Task: estimate the ML-r²SCAN result for rubidium orthoarsenate (space group P63) (300 K).
Answer: isochoric heat capacity 1.65 MJ/(m³ K)

Q: What does ML-r2SCAN+U give for BaGaO4Rh (space group I4mm) (300 K)?
A: The isochoric heat capacity is 2.33 MJ/(m³ K).